Approximate values from a learned model for known or invented materials (not simulated directly):

* TbPtBi in P21/m: ML-r2SCAN+rVV10 bulk modulus 97 GPa
* RuZn3 in I4/mmm, tetragonal: ML-r²SCAN bulk modulus 157 GPa
* ordered Ba0.5Ca0.5Zn4Au3 in P4, tetragonal: ML-r2SCAN, quasi-harmonic to first order mean linear thermal expansion at 300 K by r2SCAN 18.0 10⁻⁶/K
* amorphous Ba39Hf34Mo27 oxide: ML-r2SCAN+rVV10 (remark: a learned potential made the glass) density 6.30 g/cm³
* amorphous InO1.71Ba0.19 on a single-layer WSe2 substrate: ML-r2SCAN with hybrid band edges (remark: a learned potential made the glass; this method failed a lab check) electron barrier -0.82 eV
* amorphous (Al2O3)0.429(GeO2)0.571: ML-r²SCAN (remark: a learned potential made the glass) static dielectric constant 8.6
* amorphous (ZnO)0.55(SiO2)0.34(WO3)0.11: ML-r2SCAN+rVV10 (remark: a learned potential made the glass) density 4.55 g/cm³
* Am9FeBiMo3O24 in C2221: ML-HSE06 electronic permittivity 6.07
* Zr2CBi in P63/mmc, hexagonal: ML-r²SCAN bulk modulus 128 GPa
* Ca3PbMg4F16 in Cm, monoclinic: ML-DD-r2SCANH with spin-orbit coupling estimated band gap 9.63 eV
* Zr2VNi9(310) surface in P4/mmm, tetragonal: ML-r²SCAN work function 4.44 eV
* CoSi2(110)/single-layer WSe2: ML-r2SCAN+rVV10 unrelaxed work of separation 0.51 J/m²